ML-r2SCAN predicts that cubic ZnScGaSn (No. 216) has a solar absorptivity of the opaque material of 27.5 %.
ML-r2SCAN gives YInIr (Pnma) a solar absorptivity of the opaque material of 43.3 %.
ML-r2SCAN predicts that hexagonal Sc13Sn6PbN17 (P-6) has a solar absorptivity of the opaque material of 60.5 %.
ML-r2SCAN predicts that monoclinic TaV$_2$Sn$_2$C$_2$ (No. 14) has a solar absorptivity of the opaque material of 42.9 %.
ML-r2SCAN predicts that monoclinic Sc$_2$Pd$_2$Ge$_3$ (No. 12) has a solar absorptivity of the opaque material of 44.8 %.
ML-r2SCAN gives cubic ZrCu$_4$Pt (No. 216) a solar absorptivity of the opaque material of 41.9 %.
ML-r2SCAN predicts that orthorhombic ordered Ba$_{0.5}$Sr$_{0.5}$Si (No. 38) has a solar absorptivity of the opaque material of 61.8 %.
ML-r2SCAN gives orthorhombic ScAg$_2$Zn$_{10}$ (No. 69) a solar absorptivity of the opaque material of 30.0 %.
ML-r2SCAN predicts that tetragonal YNi$_2$Si$_3$ (No. 139) has a solar absorptivity of the opaque material of 45.0 %.
ML-r2SCAN predicts that rhombohedral AlPPd$_4$Rh$_2$ (No. 148) has a solar absorptivity of the opaque material of 40.1 %.
ML-r2SCAN predicts that cubic GdCu$_2$La (No. 225) has a solar absorptivity of the opaque material of 42.4 %.
ML-r2SCAN gives orthorhombic W$_2$CuN (No. 63) a solar absorptivity of the opaque material of 42.0 %.
ML-r2SCAN predicts that monoclinic Mg$_8$AlGaAu (No. 8) has a solar absorptivity of the opaque material of 21.9 %.
ML-r²SCAN+rVV10 gives Sr2CuSb3 (Fmmm) a solar absorptivity of the opaque material of 54.2 %.
ML-r2SCAN gives monoclinic Ba$_3$O$_4$Zn$_4$ (No. 15) a solar absorptivity of the opaque material of 65.7 %.
ML-r2SCAN gives Zr2CrGa (P4/mmm) a solar absorptivity of the opaque material of 45.6 %.
ML-r2SCAN predicts that hexagonal CaV$_2$Co$_2$Ir$_8$W$_8$ (No. 174) has a solar absorptivity of the opaque material of 40.0 %.
ML-r2SCAN gives tetragonal Ba$_2$Sc$_3$Al$_4$Si (No. 115) a solar absorptivity of the opaque material of 46.3 %.
ML-r2SCAN predicts that tetragonal Ti$_2$Ru$_3$In (No. 123) has a solar absorptivity of the opaque material of 45.5 %.
ML-r2SCAN gives cubic CeAs$_2$ (No. 227) a solar absorptivity of the opaque material of 45.6 %.
ML-r2SCAN gives hexagonal YAgGa (No. 187) a solar absorptivity of the opaque material of 43.2 %.
ML-r2SCAN gives trigonal Ca$_3$Mg$_2$Ga$_{14}$Si (No. 157) a solar absorptivity of the opaque material of 27.6 %.
ML-r2SCAN gives tetragonal BaMgRuSi$_2$ (No. 119) a solar absorptivity of the opaque material of 49.5 %.
ML-r2SCAN gives hexagonal Zr$_3$Sc$_2$RuAu$_4$ (No. 194) a solar absorptivity of the opaque material of 43.0 %.